Surrogate-model predictions

formula & space group & system & functional & remark & result \\
\hline
α-GaN & - & H_i defect with the Lu-on-Ga substitution as its nearest neighbour & estimated HSE06 & shallow levels aren't counted & transition level above valence band (+1/-1) 2.8 eV \\
diamond cubic Si & - & pair made of Te at a substitutional site and vanadium in an interstitial position & ML-estimated HSE06 & shallow levels aren't counted & (+/0) donor level above the valence band 1.05 eV \\
GeO2 & - & Te(i) in charge state +6, α-quartz & ML-estimated r2SCAN & - & long-range migration barrier 2.06 eV \\
4H-SiC & P63mc & S on the Si sublattice adjacent to one Li atom in an interstitial position & ML-estimated HSE06 & shallow levels aren't counted & transition level above valence band (0/-1) 2.94 eV \\
cubic CdTe & - & complex of a Mg_Cd substitution and silicon substituting for cadmium & ML-HSE06 & - & reaction energy gain for Mg_Cd(0) + Si_Cd(0) → Mg_Cd–Si_Cd(0) 0.15 eV \\
low quartz (SiO2) & - & complex of Mg in place of one Si atom and a V_Si vacancy & ML-predicted HSE06 & - & binding energy (positive if they attract) (Mg_Si(+1) + v_Si(0) → Mg_Si–v_Si(+1)) 3.46 eV \\
HfZrO4 & Pc & vacant zirconium site beside copper substituting for zirconium, an ordered alloy & ML-estimated HSE06 & - & binding energy (attraction positive) for Cu_Zr(-3) + v_Zr(-4) → Cu_Zr–v_Zr(-7) -1.08 eV \\
zinc-blende GaP & F-43m & Ta on the Ga site beside Se on the P site & ML-estimated HSE06 & - & charge-conserving binding energy for Se_P(+1) + Ta_Ga(+1) → Se_P–Ta_Ga(+2) -0.27 eV \\
bixbyite Sc2O3 & - & nearest-neighbor pair of Zr substituting for Sc and Ni substituting for Sc & surrogate HSE06 & - & binding energy of the pair in charge state -3 0.36 eV \\
zinc-blende GaAs & F-43m & Ni atom at an interstitial site beside interstitial F & ML-HSE06 & - & binding energy for F_i(-1) + Ni_i(0) → F_i–Ni_i(-1) 0.28 eV \\
monoclinic ZrO2 & - & substitutional Ga on the Zr site as a nearest neighbour of the B_Zr substitutional defect & ML-HSE06 & - & binding energy with pair and constituents neutral 1.34 eV \\
monoclinic HfO2 & - & complex of Sr on the Hf sublattice and substitutional Cu on the Hf site at nearest-neighbour separation & ML-HSE06 & shallow levels aren't counted & -4/-5 level relative to the VBM 3.79 eV \\